{"formula": "tetragonal PtNiY2C", "sg": "P4/mmm, #123", "xc": "ML-r2SCAN meta-GGA", "minimum Drude plasma frequency over polarization directions [eV]": 3.57}
{"formula": "Y27GeB53", "sg": "P-6m2", "xc": "ML-r2SCAN meta-GGA", "minimum Drude plasma frequency over polarization directions [eV]": 2.14}
{"formula": "rhombohedral Au2BaP", "sg": "R3m, #160", "xc": "ML-r2SCAN meta-GGA", "minimum Drude plasma frequency over polarization directions [eV]": 2.37}
{"formula": "orthorhombic IrCaP2", "sg": "Cmcm, #63", "xc": "ML-r2SCAN meta-GGA", "minimum Drude plasma frequency over polarization directions [eV]": 2.65}
{"formula": "hexagonal PbAuLa", "sg": "P63/mmc, #194", "xc": "ML-r2SCAN meta-GGA", "minimum Drude plasma frequency over polarization directions [eV]": 1.41}
{"formula": "monoclinic Sc2In2Sr3", "sg": "C2/m, #12", "xc": "ML-r2SCAN meta-GGA", "minimum Drude plasma frequency over polarization directions [eV]": 1.02}
{"formula": "orthorhombic SnCo6Nb5", "sg": "Immm, #71", "xc": "ML-r2SCAN meta-GGA", "minimum Drude plasma frequency over polarization directions [eV]": 2.01}
{"formula": "tetragonal Cu2MnPdSr", "sg": "P4/nmm, #129", "xc": "ML-r2SCAN meta-GGA", "minimum Drude plasma frequency over polarization directions [eV]": 3.00}
{"formula": "monoclinic Al2Ru2Ca2C", "sg": "C2/m, #12", "xc": "ML-r2SCAN meta-GGA", "minimum Drude plasma frequency over polarization directions [eV]": 2.43}
{"formula": "orthorhombic AlCa2", "sg": "Pnma, #62", "xc": "ML-r2SCAN meta-GGA", "minimum Drude plasma frequency over polarization directions [eV]": 1.66}
{"formula": "hexagonal Au3Cu2Y", "sg": "P6/mmm, #191", "xc": "ML-r2SCAN meta-GGA", "minimum Drude plasma frequency over polarization directions [eV]": 5.18}
{"formula": "Ca2In3Ga2", "sg": "Cmcm", "xc": "ML-r2SCAN meta-GGA", "minimum Drude plasma frequency over polarization directions [eV]": 2.82}